{"compound": "Sn6AsO3S2", "space_group": "I4/mcm, #140", "method": "ML-r2SCAN+rVV10", "density of states at the Fermi energy including spin-orbit interaction [per eV per atom]": 0.259}
{"compound": "Au3InAl", "space_group": "Pmmn, #59", "method": "ML-DFT (r2SCAN)", "density of states at the Fermi energy including spin-orbit interaction [per eV per atom]": 0.288}